ML-r²SCAN+rVV10 with HSE06 band edges predicts that a substitutional nickel impurity at the tungsten site in ordered W0.5Mo0.5S2 in P-6m2 (optimal growth conditions for forming the defect) (remark: further charges may be stable) has a defect formation energy at the valence band maximum (q = -1) of 3.57 eV.

ML-r²SCAN with HSE06's shift gives amorphous La2O3-BaO-ZrO2 (molar ratio 68.1:18.5:13.4) (remark: a learned potential made the glass; this method failed a lab check) a RI at 633 nm of 2.062.

ML-DFT-r2SCAN predicts that In6NiAg2As3 in Cmcm has a sound velocity vT (shear mode) of 1.77 km/s.

ML-HSE06+D3 predicts that niobium bismuth rhenium sulfide (NbBi2ReS8) in Amm2 has a net magnetic moment μ of 0.000 μB/atom.

ML-DFT-r2SCAN predicts that Y12Co6Au intermetallic in Im-3 has a transport spin polarisation of 5 %.

ML-DFT-r2SCAN gives Sc3Zr2 intermetallic in C2/m a plasmonic figure of merit −ε′/ε″ at 633 nm of 0.06.

ML-DFT-r2SCAN predicts that Ti22Cu3C12N26 in P-62m has a spontaneous magnetization of 0.015 T.

ML-DFT-r2SCAN predicts that Ba2Ga2SiO7 in P21 has a largest longitudinal piezoelectric charge coefficient of 1.7 pC/N.

ML-r²SCAN shifted to the HSE06 gap gives Ca5Ta4O15 in P-3m1 a direct absorption onset at α = 10 μm⁻¹ of 5.55 eV.

ML-r²SCAN+rVV10 gives gold magnesium sulfide (AuMg4S3) in Pmmn a ρλ along the worst axis of 414 ×10⁻¹⁶ Ω m².

ML-DFT-r2SCAN predicts that Rh2GeAu4Al in R-3m has a D(EF) with spin-orbit interaction of 0.409 per eV per atom.

ML-r²SCAN+rVV10 with HSE06 band edges gives a face-centered cubic Au(100) contact on hexagonal BeO(10-10) (remark: this method failed a lab check) a hole barrier height of 4.05 eV.